Estimates for ideal, clean interfaces

1. tetragonal MoSi2(101)/monoclinic ZrS3(001) interface: surrogate r2SCAN+rVV10 (remark: this method failed a lab check: work of separation) work of interfacial separation 0.91 J m-2
2. C49 ZrSi2(010)/defect chalcopyrite ZnAl2Se4(100) interface: surrogate r2SCAN+rVV10 (remark: this method failed a lab check: work of separation) work of interfacial separation 1.13 J m-2
3. Cu3Au(111)–Al-terminated 211 MAX-type V2AlC(0001) interface: surrogate r2SCAN+rVV10 (remark: this method has passed no lab check, and failed one on pairs that react) work of separation (WoS) 3.18 J m-2
4. I41/amd ScPO4(110) on Pmn21 Te2SO7(010): surrogate r2SCAN+rVV10 work of interfacial separation 0.31 J m-2
5. tetragonal Ti2N(110)/cubic ErSb(100) interface: surrogate r2SCAN+rVV10 work of interfacial separation 2.45 J m-2
6. Co(0001) on BaWO4(101) (scheelite structure): surrogate r2SCAN+rVV10 (remark: this method failed a lab check: a work of adhesion's change between two substrates) work of separation (WoS) 0.55 J m-2
7. cubic LaSn3(111)/trigonal ZrTe2(0001) interface: surrogate r2SCAN+rVV10 work of interfacial separation 0.65 J m-2
8. orthorhombic NiSi(011)/cubic CoAl(100) interface: surrogate r2SCAN+rVV10 work of interfacial separation 5.04 J m-2